ML-DFT-r2SCAN predicts that Zr$_2$RhCo [P4/mmm] has a shear modulus of 52 GPa.

ML-r²SCAN+rVV10 predicts that MgHgZr2P4 [I-42m] has a bulk modulus of 84 GPa.

ML-r²SCAN+rVV10 predicts that CuZn(110) on a silicon carbide (110) (zinc blende structure) substrate (remark: this method failed a lab check) has a work of separation of 2.50 J/m².

ML-r²SCAN+rVV10 predicts that a (100)-oriented surface of CoPSe (cobalt phosphoselenide) [P2$_1$/c] has a surface energy of 0.85 J/m².

ML-r²SCAN+rVV10, from the Fermi surface predicts that Li3Ca4CdIn10 [P-1] has a mean plasma frequency of 3.78 eV.

ML-DFT-r2SCAN predicts that the PtPd$_2$Zn(001) surface [I4/mmm] has a surface energy of 1.83 J/m².

ML-DFT-r2SCAN predicts that Sr2Zn5Ga5 [Pmmm] has a predicted band gap of 0.00 eV.

ML-DFT-r2SCAN gives crystalline TaYN2 on amorphous HfO2 (remark: a learned potential made the glass) a unrelaxed work of separation of 2.09 J/m².

ML-HSE06 + spin-orbit coupling predicts that In0.625Ga0.375As/In0.625Al0.375As0.875P0.125 on InAs(001) (remark: this method failed a lab check) has an electron barrier from the first layer into the second of 0.49 eV.

ML-DFT-r2SCAN gives iridium monosilicide/cadmium sulfide (0001) an interface energy of 1.48 J/m².

ML-DFT-r2SCAN predicts that glassy GeSbSeS (atomic ratio Ge:Sb:Se:S = 32:9:49:10) (remark: a learned potential made the glass) has a static dielectric constant of 14.4.

ML-DFT-r2SCAN predicts that the Ti$_9$NbZn$_2$N$_{12}$(132) surface [Pmm2] has a surface energy of 1.45 J/m².

ML-r²SCAN+rVV10 with HSE06 band edges gives F incorporated on the Te sublattice (FTe) in Sb1 Si1 Te3 [R-3, #148] (remark: further charges may be stable) a transition level above valence band (+1/0) of 0.53 eV.

ML-r²SCAN+rVV10 with HSE06 band edges predicts that P63/mmc WS2(0001) on I-42d CuGaS2(110) has a valence offset (film less substrate) of 0.57 eV.

ML-DFT-HSE06 gives $\mathrm{Ni_{Mg}}$ in ordered Mg$_{0.25}$Hg$_{0.25}$Cd$_{0.5}$S [I$\bar{4}$2m] (remark: further charges may be stable) a transition level above valence band (+1/0) of 0.28 eV.

ML-r²SCAN+rVV10 predicts that a film of niobium diarsenide (001) [C2/m] on copper tantalum sulfide (100) [P$\bar{4}$3m] (remark: this method failed a lab check) has a work of separation of 1.44 J/m².

ML-r²SCAN+rVV10 with HSE06 band edges predicts that the HoRh(110) [Pm$\bar{3}$m]/bismuth niobate (010) [Pnna] interface (remark: this method failed a lab check; 4f levels left out) has an electron barrier of 0.70 eV.

ML-DFT-r2SCAN gives the CaHf$_2$YN$_4$(111) surface [P2/m] a surface energy of 1.27 J/m².

ML-r²SCANh predicts that LaMoO$_4$ [P2$_1$/c] has an electronic permittivity of 5.06.

ML-r²SCAN+rVV10 gives the monolayer arsenene/silver(111) interface a unrelaxed work of separation of 0.83 J/m².

an ML model of the study of adsorption in HSE06 (starting from r²SCAN's structures) predicts that the Sc$_4$CdAg$_2$B$_6$Cl$_3$(101) surface [Pm] has an adsorption energy of H by HSE06 of -0.73 eV.

ML-BEEF-vdW, on RPBE's structures predicts that the Er$_2$Ga$_3$Co$_3$Pd$_4$Rh$_{11}$(100) surface [Pm] has an adsorption energy of CO by BEEF-vdW of -1.84 eV.

ML-DFT-r2SCAN predicts that CaNi$_6$Bi [P4/mmm] has a plasma frequency of 2.97 eV.

ML-r²SCAN with HSE06 band edges predicts that TaPd$_2$/InAlP$_2$(001) (remark: this method failed a lab check) has an electron barrier of 1.09 eV.

ML-r²SCAN+rVV10 with HSE06 band edges predicts that Ca vacancy in Sr2CaTe3 [P-3m1] (in the growth that favours it most) (remark: further charges may be stable) has a formation energy with Fermi level in mid gap of 0.99 eV.

ML-r²SCAN with HSE06 band edges gives HfNi2Ga on InGaP2(001) (remark: this method failed a lab check) an electron barrier of 0.70 eV.

ML-RPBE predicts that the Al$_3$Zn$_3$Ni(101) surface [P4/mmm] has an adsorption energy of H by RPBE of 0.00 eV.

ML-r²SCAN with HSE06 band edges gives S on N's site in SrCN2 [R-3m] (in the growth that favours it most) (remark: further charges may be stable) a formation energy with Fermi level in mid gap of 3.79 eV.

ML-DFT-r2SCAN gives AlAsO4 [P21] (at 300 K) an isotopically pure lattice thermal conductivity of 3.5 W/(m K).

ML-DFT-r2SCAN gives the In$_8$Pb$_2$Sn(20$\bar{1}$) surface [C2/m] an adsorption energy of H by r2SCAN of 0.41 eV.

ML-DFT-r2SCAN gives amorphous Si55Sr40Ti5 oxynitride with 17% N (remark: a learned potential made the glass) a formation energy of -2.79 eV/atom.

ML-HSE06 + spin-orbit coupling gives the indium phosphide/Al$_{0.375}$In$_{0.625}$Sb heterojunction (substrate: AlSb(001)) (remark: this method failed a lab check) an electron barrier from the first layer into the second of 0.79 eV.